The numbers that follow are not calculations or measurements: all are machine-learned estimates of what the specified method would give. Some random noise has been added.

In the ML-r2SCAN description of the Nb₃Au₂/Ge(001) interface with the Mg-on-Ge substitution (remark: an idealized interface), the dopant segregation energy (positive if the dopant prefers the semiconductor interior to every interface site) is -1.7 eV.
The entry for a film of Cu(111) on FeSi-structured RhSi(001) with S at 3/4 monolayer coverage at the interface (remark: this method has passed no lab check, and failed one on pairs that react) records the ML-r2SCAN+rVV10 work of separation (relaxed separated slabs minus the joined interface, per unit area, with the impurity on its preferred side) as 1.4 J/m².
The interfacial work of separation for the Ce(111)/TiSi₂(111) (C54 type) boundary decorated with a sheet density of 5.2e14 B atoms per cm² (remark: this method has passed no lab check, and failed one on pairs that react), according to ML-r2SCAN+rVV10, is 3.0 J/m².
The ML-r2SCAN+rVV10 value of the work of separation after relaxation for a film of Rh(111) on ZrO₂(1̄11) (baddeleyite type) with N at an areal density of 12.0 nm^-2 at the interface (remark: this method failed a lab check: a work of adhesion's change between two substrates) is about 0.4 J/m².
The ML-r2SCAN+rVV10 work of separation (relaxed separated slabs minus the joined interface, per unit area, with the impurity on its preferred side) for the Bi(0001)/molybdenum disilicide-structured MoSi₂(110) stack with 2.4 atoms/nm² of Cr between the layers (remark: this method has passed no lab check, and failed one on pairs that react) is 1.5 J/m².
In ML-r2SCAN, the relaxed adhesion energy (work per area to split the interface, minimized over which surface keeps the impurity) associated with TiN(001) on FeB-structured TiB(210) with 1.0e15 S atoms per square centimetre between them (remark: not checked against measurements) is 0.8 J/m².
